LiEuPdO3 (#12) | ML-r²SCAN | first-moment Debye temperature 596 K
Na3UO4 (#139) | ML-r2SCAN+U | first-moment Debye temperature 527 K
ScRhO3 (#11) | ML-r²SCAN | first-moment Debye temperature 749 K
KMn2CrO6 (P21) | ML-r2SCAN+U | first-moment Debye temperature 742 K